Rough figures, taken from calculations and perturbed at random

3C-SiC, diffusion of interstitial antimony, charge state +3
functional: approximate DFT (r2SCAN)
remark: r2SCAN's barrier changed by -0.59 eV from the smaller supercell to the larger, so it may not be converged in the cell's size; In r2SCAN a form with the displaced host atom further from the guest, or the host further rearranged, lies up to 0.5 eV below the lowest compact form
3D migration energy barrier Em: 3.09 eV

monoclinic HfO2 in P21/c, La on Hf's site next to Si on Hf's site
functional: approximate hybrid DFT (HSE06)
remark: the host may rearrange around La_Hf–Si_Hf(+2); the host may rearrange around La_Hf(+2)
binding energy Eb for Fermi level at the host's own trapped hole's level (positive = bound): 0.92 eV

alpha-GaN, magnesium on the gallium site adjacent to a fluorine interstitial defect
functional: approximate hybrid DFT (HSE06)
remark: Mg_Ga–F_i can rearrange into a lower defect; F_i can rearrange into a lower defect
binding energy Eb for Fermi energy at the conduction band edge (positive = bound): 0.17 eV

baddeleyite (ZrO2), scandium on the zirconium site adjacent to titanium on the zirconium site
functional: approximate hybrid DFT (HSE06)
remark: the host may rearrange around Sc_Zr–Ti_Zr(+1)
(0/+) donor level above the valence band: 0.2 eV

beta-Si3N4 in P63/m, boron on the silicon site adjacent to germanium on the silicon site
functional: approximate hybrid DFT (HSE06)
binding energy Eb for B_Si′ + Ge_Si^{×} -> (B_Si-Ge_Si)′ (positive = bound): -0.22 eV